At the ML-r²SCAN level, amorphous Al-Ta-La-O (cation ratio Al:Ta:La = 49:33:18) (remark: a learned potential made the glass) shows a formation energy of -3.2 eV/atom. According to ML-r²SCAN+D3, amorphous germanium-antimony-selenium (24 at.% Ge, 23 at.% Sb and 53 at.% Se) (remark: a learned potential made the glass) has a formation energy of -0.1 eV/atom. At the ML-r²SCAN level, amorphous Si52La24Ta18Al6 oxide (remark: a learned potential made the glass) shows a formation energy of -3.1 eV/atom. According to ML-r²SCAN+D3, amorphous antimony-tellurium-selenium (5 at.% Sb, 9 at.% Te and 86 at.% Se) (remark: a learned potential made the glass) has a formation energy of 0.1 eV/atom. According to ML-r²SCAN, amorphous Si₁₇.₂Al₁₄Y₈.₈O₄₂.₆N₁₇.₄ (remark: a learned potential made the glass) has a formation energy of -2.6 eV/atom. According to ML-r²SCAN, amorphous Si80Y11Al9 oxynitride with 23% N (remark: a learned potential made the glass) has a formation energy of -2.5 eV/atom. At the ML-r²SCAN+D3 level, amorphous gallium-silicon-tellurium (32 at.% Ga, 15 at.% Si and 53 at.% Te) (remark: a learned potential made the glass) shows a formation energy of -0.2 eV/atom. According to ML-r²SCAN+D3, amorphous aluminum-germanium-tellurium (18 at.% Al, 32 at.% Ge and 50 at.% Te) (remark: a learned potential made the glass) has a formation energy of -0.1 eV/atom. According to ML-r²SCAN+D3, amorphous arsenic-antimony-sulfur (29 at.% As, 19 at.% Sb and 52 at.% S) (remark: a learned potential made the glass) has a formation energy of -0.1 eV/atom. According to ML-r²SCAN, amorphous Si₂₆.₂Al₁₁.₂O₄₈.₇N₁₃.₇ (remark: a learned potential made the glass) has a formation energy of -2.5 eV/atom. At the ML-r²SCAN+D3 level, amorphous gallium-arsenic-tellurium-selenium (31 at.% Ga, 12 at.% As, 25 at.% Te and 32 at.% Se) (remark: a learned potential made the glass) shows a formation energy of -0.3 eV/atom. According to ML-r²SCAN+D3, amorphous Si27Ga21Te6Se46 (remark: a learned potential made the glass) has a formation energy of -0.3 eV/atom. According to ML-r²SCAN+D3, amorphous GeS₉ (remark: a learned potential made the glass) has a formation energy of -0.1 eV/atom. According to ML-r²SCAN+D3, amorphous Ge28Sb17Si10Se27Te18 (remark: a learned potential made the glass) has a formation energy of 0.0 eV/atom. According to ML-r²SCAN, amorphous Si76Sc15Mg9 oxide (remark: a learned potential made the glass) has a formation energy of -3.0 eV/atom. According to ML-r²SCAN+D3, amorphous tantalum-germanium-arsenic-sulfur (14 at.% Ta, 45 at.% Ge, 29 at.% As and 12 at.% S) (remark: a learned potential made the glass) has a formation energy of -0.3 eV/atom. According to ML-r²SCAN+D3, amorphous silicon-arsenic-selenium (23 at.% Si, 13 at.% As and 64 at.% Se) (remark: a learned potential made the glass) has a formation energy of -0.3 eV/atom. At the ML-r²SCAN level, amorphous Si₁₇.₃Y₁₄.₁Al₆.₄La₂.₄O₄₁.₂N₁₈.₅ (remark: a learned potential made the glass) shows a formation energy of -2.7 eV/atom. At the ML-r²SCAN level, amorphous Si₂₀.₂Al₁₄.₅Ti₃.₄O₄₇.₆N₁₄.₂ (remark: a learned potential made the glass) shows a formation energy of -2.5 eV/atom. At the ML-r²SCAN+D3 level, amorphous gallium-germanium-tellurium-selenium (7 at.% Ga, 40 at.% Ge, 17 at.% Te and 36 at.% Se) (remark: a learned potential made the glass) shows a formation energy of -0.1 eV/atom. At the ML-r²SCAN level, amorphous Si-Ta-Sc-Y-O (cation ratio Si:Ta:Sc:Y = 56:30:8:6) (remark: a learned potential made the glass) shows a formation energy of -3.0 eV/atom. At the ML-r²SCAN+D3 level, amorphous gallium-sulfur (48 at.% Ga and 52 at.% S) (remark: a learned potential made the glass) shows a formation energy of -0.8 eV/atom. According to ML-r²SCAN+D3, amorphous indium-germanium-sulfur (31 at.% In, 25 at.% Ge and 44 at.% S) (remark: a learned potential made the glass) has a formation energy of -0.4 eV/atom. According to ML-r²SCAN+D3, amorphous silicon-arsenic-antimony-tellurium (15 at.% Si, 8 at.% As, 9 at.% Sb and 68 at.% Te) (remark: a learned potential made the glass) has a formation energy of 0.0 eV/atom.